Machine-learning estimates, not calculations

According to ML-predicted HSE06, Si-vacancy-assisted migration of Si-site Sc in 4H-carborundum (P6_3mc) (q=-1) has a migration barrier of 4.4 eV.